These calculated values have been blurred a little, so none is exact.

Result for O on P's site next to a vacancy of In in zinc-blende InP (F-43m) (remark: O_P–v_In can rearrange into a lower defect; v_In can rearrange into a lower defect), approximate HSE06 level, E_bind (Fermi level in the middle of the gap, positive = bound): 1.38 eV.
The approximate r²SCAN ΔG_seg at grain boundaries for Co alloyed with Ni (T = 400 K) is -0.1 eV.
Evaluating the substitutional impurity energy in the second atomic plane of germanium, referenced to the principal interface site for substitutional Se on the Ge site at the GaAs/Ge(001) interface (sheet concentration of 1.55×10¹⁴ atoms/cm²) with approximate r²SCAN gives about 0.0 eV.
The predicted band offset shift (In0.25Ga0.75N − GaN) for Cd substituting for Ga or In at the In0.25Ga0.75N/GaN(0001) interface (sheet concentration of 2.85×10¹⁴ atoms/cm²) (remark: a nearly equal site gives another shift), using approximate r²SCAN, is about 0.18 eV.
For Cd in hcp Co at 400 K, we find the approximate r²SCAN GB segregation energy at the energetically preferred site to be about -0.7 eV.
Based on approximate r2SCAN+rVV10 with HSE06 band edges, the n-type SBH for cubic ScPt (110)/tetragonal Ga2AsP (100) [zincblende (110)] (remark: this method failed a lab check: a barrier's change between two metals on one substrate) is estimated at 1.0 eV.
The predicted hole barrier from YNiBi into PbS for cubic YNiBi (100) deposited on cubic PbS (100), using approximate r2SCAN+rVV10 with HSE06 band edges, is about 0.86 eV.
Estimated ΔEm for 3D migration for diffusion of the Ti_Pt-Vac_Pt complex in Pt (remark: The lowest form has the vacancy as far from the guest as the definition allows, so they may repel, and be kept together only by the definition) (approximate r²SCAN): 1.53 eV.
